# Predictions of a model fitted to DFT (not simulated directly)

At the ML-r²SCAN+rVV10 level, melt-quenched amorphous La$_{0.82}$Ta$_{0.18}$O$_{1.68}$ (remark: a learned potential made the glass) shows a mass per unit volume of 6.68 g/cc.
According to ML-r²SCAN+rVV10, melt-quenched amorphous Ge$_{24}$Se$_{49}$Te$_{27}$ (remark: a learned potential made the glass) has a mass per unit volume of 4.61 g/cc.
At the ML-r²SCAN+rVV10 level, melt-quenched amorphous Ta$_{0.62}$Si$_{0.23}$Ti$_{0.12}$Ga$_{0.03}$O$_{2.295}$ (remark: a learned potential made the glass) shows a mass per unit volume of 5.89 g/cc.
According to ML-r²SCAN+rVV10, a-Al$_{15}$Ge$_{13}$Ta$_{53}$Zr$_{19}$ (remark: a learned potential made the glass) has a mass per unit volume of 11.28 g/cc.
At the ML-r²SCAN+rVV10 level, amorphous Hf83La17 oxynitride with 19% N (remark: a learned potential made the glass) shows a mass per unit volume of 9.05 g/cc.
According to ML-r²SCAN+rVV10, melt-quenched amorphous Si$_{0.73}$Ta$_{0.27}$O$_{x}$N$_{y}$ (N/(N+O) = 0.31) (remark: a learned potential made the glass) has a mass per unit volume of 4.36 g/cc.
At the ML-r²SCAN+rVV10 level, melt-quenched amorphous Hf$_{0.82}$Al$_{0.14}$Zr$_{0.04}$O$_{1.93}$ (remark: a learned potential made the glass) shows a mass per unit volume of 8.69 g/cc.
According to ML-r²SCAN+rVV10, melt-quenched amorphous Hf$_{0.57}$Mg$_{0.43}$O$_{x}$N$_{y}$ (N/(N+O) = 0.29) (remark: a learned potential made the glass) has a mass per unit volume of 7.52 g/cc.
At the ML-r2SCAN level, amorphous Fe66Co16Ga11W7 (remark: a learned potential made the glass) shows a mass per unit volume of 8.98 g/cc.
At the ML-r²SCAN+rVV10 level, amorphous Sn54Si39Zn7 oxide (remark: a learned potential made the glass) shows a mass per unit volume of 4.72 g/cc.
According to ML-r²SCAN+rVV10, amorphous Nb65Te35 oxide (remark: a learned potential made the glass) has a mass per unit volume of 4.72 g/cc.
At the ML-r²SCAN+rVV10 level, amorphous Ga56Ge29B15 oxide (remark: a learned potential made the glass) shows a mass per unit volume of 4.46 g/cc.
At the ML-r²SCAN+rVV10 level, melt-quenched amorphous La$_{0.5}$B$_{0.5}$O$_{1.5}$ (remark: a learned potential made the glass) shows a mass per unit volume of 4.89 g/cc.
According to ML-r²SCAN+rVV10, melt-quenched amorphous Al$_{0.92}$Hf$_{0.08}$O$_{x}$N$_{y}$ (N/(N+O) = 0.46) (remark: a learned potential made the glass) has a mass per unit volume of 3.84 g/cc.
According to ML-r²SCAN+rVV10, amorphous Zn51Si42Ga7 oxide (remark: a learned potential made the glass) has a mass per unit volume of 3.87 g/cc.
At the ML-r²SCAN+rVV10 level, melt-quenched amorphous S$_{6}$Se$_{60}$Si$_{34}$ (remark: a learned potential made the glass) shows a mass per unit volume of 3.11 g/cc.